At the ML-DFT (r2SCAN) level, HfH₂ deposited on Ge(110) shows a γ_int of 0.99 J m⁻².

At the ML-DFT (r2SCAN) level, a-Fe₀.₇₆B₀.₁₄Hf₀.₁ (remark: a learned potential made the glass) shows an E_form of 0.02 eV per atom.

At the ML-DFT (r2SCAN) level, RhAs deposited on GaN(0001̄) shows a γ_int of 1.51 J m⁻².

At the ML-r2SCAN+rVV10 level, non-crystalline As₀.₄₇S₀.₄₂Ag₀.₁₁ (remark: a learned potential made the glass) shows an E_form of 0.00 eV per atom.

At the ML-DFT (r2SCAN) level, Ti₄CdSb₄As in R3m shows a plasma frequency of 2.20 eV.

According to ML-DFT (r2SCAN), zirconium chromium silicide (Zr₂Cr₃Si) in P222₁ has a heat of formation of -0.23 eV per atom.

According to ML-r2SCAN, without spin-orbit coupling, averaged at 300 K, over all directions, LaAlTeO6 in P-6c2 has an average hole effective mass of 3.8 m_e.

According to an ML model of a learned potential, non-crystalline Te₀.₅₄As₀.₂₃Sb₀.₂₃ has a specific mass of 5.78 g/cm³.